ML estimates (not simulated directly):

compound, theory, remark, effective work function [eV]
ZrO2–crystalline Pt3ZrN4 interface, ML-DFT (r2SCAN), a learned potential made the glass; this method failed a lab check, 4.29
"Al2O3–crystalline Zr3TiN4 interface, with 4.5 interfacial O atoms per nm²", ML-DFT (r2SCAN), a learned potential made the glass; this method failed a lab check, 4.64